Estimates from a network trained on simulations for materials that may not exist

ML-r2SCAN+rVV10 gives In2GaBiSe4S2 (space group C2) a m$_e$* of 0.43 mₑ. ML-r2SCAN+U+rVV10 gives Na$_4$Ce$_2$NpFeCl$_{16}$ (space group P-1) a m$_e$* of 27.4 mₑ. ML-r2SCAN+rVV10 gives PrScSiO$_5$ (space group C2/c) a m$_e$* of 1.77 mₑ. ML-r2SCAN+U predicts that Mg$_{16}$Mn$_2$Mo$_7$O$_{30}$ (space group Pc) has a m$_e$* of 6.9 mₑ. ML-r²SCAN predicts that SrCa$_2$V$_2$O$_8$ (space group R-3m) has a m$_e$* of 2.8 mₑ. ML-r2SCAN+rVV10 gives Ca4O3(OH)2 (space group P-3m1) a m$_e$* of 0.77 mₑ. ML-HSE06 with spin-orbit coupling where it matters, over all directions predicts that NiZrWN$_4$ (space group P2/c) has a m$_e$* of 0.99 mₑ. ML-r²SCAN predicts that SrYTlO4 (space group I41/a) has a m$_e$* of 0.46 mₑ. ML-r2SCAN+rVV10 gives K$_6$Cd$_3$Si$_3$Te$_8$Se$_4$ (space group I-42m) a m$_e$* of 0.47 mₑ. ML-r²SCAN gives Ge$_2$NbO$_6$ (space group P-1) a m$_e$* of 2.43 mₑ. ML-r2SCAN+rVV10 gives C$_4$N$_6$O$_3$Te$_2$ (space group P2$_1$/c) a m$_e$* of 4.1 mₑ. ML-r2SCAN+rVV10 gives Sr$_2$EuSbCl$_3$ (space group P4/mmm) a m$_e$* of 0.46 mₑ. ML-r2SCAN+U gives Fe$_4$Mo$_3$O$_{15}$ (space group R3) a m$_e$* of 21.3 mₑ. ML-r²SCAN predicts that K$_9$Nb$_9$Al$_2$V$_6$O$_{39}$ (space group P2$_1$/c) has a m$_e$* of 2.8 mₑ. ML-r2SCAN+rVV10 predicts that Li3InBr6 (space group C2/c) has a m$_e$* of 0.91 mₑ. ML-r²SCAN gives ScBSe3 (space group R-3m) a m$_e$* of 0.83 mₑ.